Estimated by a model fitted to DFT

compound, method, remark, work of separation [J/m²]
rhombohedral TlErS2(0001) on orthorhombic P(010), ML-estimated r2SCAN+rVV10, -, 0.21
cubic MgCu2(111) on monoclinic GdNbO4(110), ML-estimated r2SCAN+rVV10, this method failed a lab check: work of separation, 1.81
cubic LuIr2(100) on cubic Ca(111), ML-estimated r2SCAN+rVV10, -, 2.74
hexagonal YGa2(10-11) on orthorhombic WP2(111), ML-estimated r2SCAN+rVV10, -, 2.34
cubic TmTl(100) on cubic ScSe(100), ML-estimated r2SCAN+rVV10, -, 1.76
cubic TiW(111) [bcc (111)] on cubic K2PtCl6(111), ML-estimated r2SCAN+rVV10, this method failed a lab check: work of separation, 1.91
Fm-3m Pd(100) on Cmcm YGe3(010), ML-estimated r2SCAN+rVV10, -, 4.81
I4/mcm Zr2Si(001) on F-43m CdTe(100), ML-estimated r2SCAN+rVV10, this method failed a lab check: work of separation, 2.34
triclinic HfZrO4(001) [baddeleyite (001)] on tetragonal Na2HgO2(001), ML-estimated r2SCAN+rVV10, -, 0.74
P63/mmc Cd(0001) on Fm-3m Co2FeAl(111), ML-estimated r2SCAN+rVV10, -, 2.39
hexagonal TaS2(0001) on cubic ScPt3(100), ML-estimated r2SCAN+rVV10, -, 2.31
Fm-3m Co2FeSi(111) on Pnnm Bi2O2S(021), ML-estimated r2SCAN+rVV10, this method failed a lab check: work of separation, 1.91
hexagonal NbSi2(10-10) on orthorhombic DyCl3(010), ML-estimated r2SCAN+rVV10, this method failed a lab check: work of separation, 0.8
P6/mmm MgB2(10-11) on Fd-3m LiGa(111), ML-estimated r2SCAN+rVV10, -, 1.41
rhombohedral LaCuO3(01-12) on monoclinic ZnAs2(100), ML-estimated r2SCAN+rVV10, this method failed a lab check: work of separation, 2.27
hexagonal WN(10-10) on cubic HoMg(110), ML-estimated r2SCAN+rVV10, -, 3.05